Machine-learning estimates, not calculations

estimated HSE06 gives the N_{i}–Ni_{i} center in monoclinic hafnium oxide (space group No. 14) a pairing energy (positive = bound) for (N_{i}–Ni_{i})^{+4} from N_{i}^{+2} + Ni_{i}^{+2} of -0.64 eV. ML-estimated HSE06 gives Be on Si's site next to interstitial N in 4H-SiC (space group P63mc) a pairing energy (positive = bound) for neutral defects of 3.46 eV.